# A fitted model's guesses for possibly hypothetical materials (not simulated directly)

## SrCu13Ru3S14 in P4/nmm
ML-DFT-r2SCAN results
width of hyperbolic range: 0.000 eV

## Zr2TaNb2V5Ge5 in R3m
ML-DFT-r2SCAN results
width of hyperbolic range: 0.000 eV

## AlPdTi$_{6}$ in I4/mmm, #139
ML-DFT-r2SCAN results
width of hyperbolic range: 0.000 eV

## As$_{2}$Pu in R$\bar{3}$m, #166
ML-DFT-r2SCAN results
width of hyperbolic range: 0.001 eV

## Hf$_{4}$PtSi$_{5}$ in P6$_{3}$22, #182
ML-DFT-r2SCAN results
width of hyperbolic range: 0.000 eV

## Hf$_{2}$LaMn$_{10}$ in Fmmm, #69
ML-DFT-r2SCAN results
width of hyperbolic range: 0.000 eV

## Ni$_{3}$PtZr$_{4}$ in Pm, #6
ML-DFT-r2SCAN results
width of hyperbolic range: 0.000 eV

## AgAl$_{4}$Sc$_{5}$ in C2/m, #12
ML-DFT-r2SCAN results
width of hyperbolic range: 0.000 eV